Estimated by a model fitted to DFT

Be incorporated on the La sublattice paired with a La vacancy in rhombohedral perovskite LaAlO3 was studied in ML-predicted HSE06, where its pair binding energy (energy released on pairing) for (Be_La-V_La) (q = -2) from Be_La (q = 0) + V_La (q = -2) equals 1.01 eV.
N incorporated on the O sublattice paired with a Mn interstitial defect in cubic Y2O3 was studied in ML-estimated HSE06, where its pair binding energy (energy released on pairing) for (N_O-Mn_i) (q = +1) from N_O (q = -1) + Mn_i (q = +2) equals 1.53 eV.
Within surrogate HSE06, B on As's site next to Cu on B's site in cubic BAs [F-43m] is found to have a pair binding energy (energy released on pairing) for Fermi level in the middle of the gap of 1.04 eV.
P incorporated on the Se sublattice paired with a Cr interstitial defect in zinc-blende ZnSe was studied in ML-predicted HSE06, where its pair binding energy (energy released on pairing) for Fermi level at the conduction band minimum equals 0.07 eV.
Fe incorporated on the Si sublattice paired with a C interstitial defect in α-quartz SiO2 [P3_221] was studied in ML-estimated HSE06, where its pair binding energy (energy released on pairing) for Fermi level in the middle of the gap equals 1.74 eV.
Sr incorporated on the La sublattice paired with Ti incorporated on the La sublattice in hexagonal La2O3 was studied in ML-estimated HSE06, where its pair binding energy (energy released on pairing) for (Sr_La-Ti_La) (q = 0) from Sr_La (q = -1) + Ti_La (q = +1) equals 0.31 eV.
Within ML-HSE06, Sc incorporated on the Ga sublattice paired with Y incorporated on the Ga sublattice in CuAu-I ordered In0.5Ga0.5As [P-4m2] (ordered alloy phase) is found to have a pair binding energy (energy released on pairing) for Fermi level at the valence band maximum of -0.03 eV.
As incorporated on the O sublattice paired with Sc incorporated on the Cu sublattice in cuprite Cu2O was studied in ML-estimated HSE06, where its pair binding energy (energy released on pairing) for (As_O-Sc_Cu) (q = +1) from As_O (q = -1) + Sc_Cu (q = +2) equals 1.51 eV.